Rough figures, taken from calculations and perturbed at random.

Based on approximate HSE06 with spin–orbit coupling, the VBO (GaSb − In$_{0.75}$Al$_{0.25}$As) for the junction between GaSb and In$_x$Al$_{1-x}$As (x = 0.75) (substrate: GaSb(110)) is estimated at 0.67 eV.
The VBO (KTa$_{0.25}$Nb$_{0.75}$O$_3$ − LaGaO$_3$) for the junction between KTa$_x$Nb$_{1-x}$O$_3$ (x = 0.25) and LaGaO$_3$ (substrate: K$_{0.5}$Ag$_{0.5}$NbO$_3$(001)), according to approximate dielectric-dependent hybrid with spin–orbit coupling, is 0.15 eV.
Approximate dielectric-dependent hybrid with spin–orbit coupling predicts the VBO (KTaO$_3$ − LaAl$_{0.25}$Sc$_{0.75}$O$_3$) for the junction between KTaO$_3$ and LaAl$_x$Sc$_{1-x}$O$_3$ (x = 0.25) (substrate: KTaO$_3$(001)) to be about 0.1 eV.
For AlAs/ZnSe on Ge(110), the approximate HSE06 with spin–orbit coupling VBO (AlAs − ZnSe) is 0.54 eV.
Method: approximate HSE06 with spin–orbit coupling; property: VBO (Al$_{0.4375}$Ga$_{0.5625}$As$_{0.5}$P$_{0.5}$ − In$_{0.9375}$Ga$_{0.0625}$P); structure: the junction between Al$_{0.4375}$Ga$_{0.5625}$As$_{0.5}$P$_{0.5}$ and In$_x$Ga$_{1-x}$P (x = 0.9375) (substrate: Al$_{0.6875}$Ga$_{0.3125}$As(001)); value: about -0.08 eV.
Modelling the junction between β-AlGaO$_3$ and β-Al$_{0.5}$In$_{0.25}$Ga$_{1.25}$O$_3$ (substrate: β-AlGaO$_3$(010)) (remark: this method failed a lab check: barrier for holes) with approximate dielectric-dependent hybrid with spin–orbit coupling, one finds that the VBO (β-AlGaO$_3$ − β-Al$_{0.5}$In$_{0.25}$Ga$_{1.25}$O$_3$) is about -0.24 eV.
Result for the junction between Ge$_{1-x}$Sn$_x$ (x = 0.125) and Zn$_x$Cd$_{1-x}$Se (x = 0.8125) (substrate: ZnSe$_{0.8125}$Te$_{0.1875}$(110)), approximate HSE06 with spin–orbit coupling level, VBO (Ge$_{0.875}$Sn$_{0.125}$ − Zn$_{0.8125}$Cd$_{0.1875}$Se): 1.54 eV.
